# Predictions of a model fitted to DFT for real and hypothetical materials

Mg4Se3S in Pmm2, (032) surface
functional: an ML model of the study of adsorption in HSE06+D4 (starting from r2SCAN+rVV10's structures)
ΔE<sub>ads</sub>(CO) at the HSE06-D4 level: -0.53 eV

Hf5Nb10N6 in Pmmn, (021) surface
functional: ML-r²SCAN
WF: 3.71 eV

Y4Ti4CdGe3O21 in Cm
functional: ML-r²SCAN
effective mass (holes): 5.3 m0

C10H23AsOZn in P-1
functional: ML-r2SCAN+rVV10
estimated band gap: 4.30 eV

ZrSe<sub>3</sub> (001)/KHoS<sub>2</sub> (0001)
functional: ML-r2SCAN+rVV10 with HSE06 band edges
remark: 4f levels left out
barrier height for holes going from ZrSe<sub>3</sub> to KHoS<sub>2</sub>: -0.49 eV

triclinic CeCsRb<sub>2</sub>S<sub>3</sub>Se<sub>4</sub> in P1, #1
functional: ML-r2SCAN+rVV10
effective mass (holes): 8.0 m0

tetragonal Br<sub>6</sub>K<sub>2</sub>Se in P4/mnc, #128
functional: ML-HSE
heat of formation: -0.93 eV atom⁻¹

monoclinic AsBMg<sub>4</sub>Se<sub>4</sub> in Cm, #8, neutral V<sub>Se</sub> center, in the selenium-rich limit
functional: ML-r2SCAN+rVV10
ΔE<sub>f</sub>: 3.99 eV

CsCrGeTe3 in P21/m
functional: ML-r2SCAN+rVV10
heat of formation: -0.59 eV atom⁻¹

orthorhombic AlFeGe<sub>2</sub> in Pmma, #51
functional: ML-r²SCAN
ħω_p: 3.55 eV

Si8SnAs8Au7 in R3m
functional: ML-r2SCAN+rVV10
remark: without LO-TO splitting
highest phonon wavenumber at q = 0 (without LO–TO splitting): 426 cm-1

a-As<sub>17</sub>Se<sub>67</sub>Sn<sub>16</sub>
functional: ML-r2SCAN+rVV10
remark: a learned potential made the glass
formation energy per atom: -0.14 eV atom⁻¹

I4/mcm CuAl2(110) on P-6m2 MoC(10-10), fit 2
functional: ML-r2SCAN+rVV10
remark: this method failed a lab check
separation work: 3.65 J m⁻²

tetragonal As<sub>2</sub>MgSn in I-42d, #122, Co<sub>Mg</sub> center
functional: ML-HSE
remark: further charges may be stable
(+/0) thermodynamic transition level above the valence band edge: 0.01 eV

tetragonal Cs<sub>2</sub>GeK<sub>4</sub>Nb<sub>2</sub>O<sub>10</sub> in I-42m, #121
functional: ML-r²SCAN
static dielectric constant ε<sub>0</sub>: 8.8

Ba3CuBiSe4S in P21/m
functional: ML-r2SCAN and r2SCAN+rVV10
ion-clamped dielectric constant: 7.37

Sc2MoO6 in P42/mnm
functional: ML-HSE
ion-clamped dielectric constant: 5.07

Cd (0001) bonded to TiSi<sub>2</sub> (111) (C49 type)
functional: ML-r2SCAN+rVV10
remark: this method failed a lab check
ideal work of separation (W<sub>sep</sub>): 1.11 J m⁻²

Ti2N on GaSb(001)
functional: ML-r²SCAN
interface energy per unit area: 1.06 J m⁻²

junction between GaAsSb (Sb fraction 0.3125) and GaAsSb (Sb fraction 0.4375) grown on GaAs(001)
functional: ML-HSE06 + spin-orbit coupling
remark: this method failed a lab check
barrier height for electrons going from GaAs<sub>0.6875</sub>Sb<sub>0.3125</sub> to GaAs<sub>0.5625</sub>Sb<sub>0.4375</sub>: 0.09 eV

tetragonal Ag<sub>2</sub>GeSe<sub>4</sub>Zn in I-4, #82
functional: ML-r²SCAN
remark: without LO-TO splitting
highest phonon wavenumber at q = 0 (without LO–TO splitting): 261 cm-1

monoclinic Ag<sub>2</sub>BiCa<sub>2</sub> in C2/c, #15
functional: ML-r²SCAN
ħω_p: 2.61 eV

amorphous ZrO<sub>2</sub> covered by largely disordered Y<sub>3</sub>Ca
functional: ML-r²SCAN
remark: a learned potential made the glass
work of adhesion W<sub>ad</sub> for rigid separation: 4.83 J m⁻²

tetragonal K<sub>3</sub>LiNa<sub>2</sub>O<sub>6</sub>Te in P4<sub>1</sub>22, #91
functional: ML-r²SCAN
remark: without LO-TO splitting
highest phonon wavenumber at q = 0 (without LO–TO splitting): 677 cm-1

monoclinic Ca<sub>5</sub>Co<sub>2</sub>O<sub>12</sub>Sc<sub>2</sub> in C2, #5
functional: ML-r2SCAN+U and HSE06
static dielectric constant ε<sub>0</sub>: 13.7

AgI (110)/ZnO (0001)B, fit 2
functional: ML-r2SCAN+rVV10 with HSE06 band edges
barrier height for holes going from AgI to ZnO: 1.05 eV

monoclinic GeKNdS<sub>4</sub> in P2<sub>1</sub>, #4, at a temperature of 300 K
functional: ML-r2SCAN+rVV10
κ<sub>L</sub> (isotopically pure): 0.97 W/m·K

junction between β-(In<sub>0.125</sub>Ga<sub>0.875</sub>)<sub>2</sub>O<sub>3</sub> and β-Al<sub>0.75</sub>In<sub>0.5</sub>Ga<sub>0.75</sub>O<sub>3</sub> grown on β-Al<sub>0.5</sub>Ga<sub>1.5</sub>O<sub>3</sub>(010)
functional: an ML model of a dielectric-dependent hybrid + spin-orbit coupling
remark: this method failed a lab check
barrier height for electrons going from β-In<sub>0.25</sub>Ga<sub>1.75</sub>O<sub>3</sub> to β-Al<sub>0.75</sub>In<sub>0.5</sub>Ga<sub>0.75</sub>O<sub>3</sub>: 0.17 eV

hexagonal MnNa<sub>2</sub>O<sub>3</sub> in P6<sub>3</sub>22, #182
functional: ML-r²SCAN
heat of formation: -1.95 eV atom⁻¹

triclinic Al<sub>2</sub>CdO<sub>4</sub> in P-1, #2, (01-2) facet, from the bulk band edges
functional: ML-HSE
ionization potential: 7.92 eV

junction between Al<sub>0.6875</sub>Ga<sub>0.3125</sub>As<sub>0.1875</sub>Sb<sub>0.8125</sub> and In<sub>0.5</sub>Al<sub>0.5</sub>As<sub>0.375</sub>P<sub>0.625</sub> grown on GaP(001)
functional: ML-HSE06 + spin-orbit coupling
remark: this method failed a lab check
barrier height for holes going from Al<sub>0.6875</sub>Ga<sub>0.3125</sub>As<sub>0.1875</sub>Sb<sub>0.8125</sub> to In<sub>0.5</sub>Al<sub>0.5</sub>As<sub>0.375</sub>P<sub>0.625</sub>: 1.22 eV

orthorhombic Pd<sub>2</sub>Sc<sub>2</sub>Si<sub>3</sub> in Cmcm, #63, interchange of one Pd atom and one Sc atom, charge: 0
functional: ML-r²SCAN
formation energy of a close antisite pair: 2.01 eV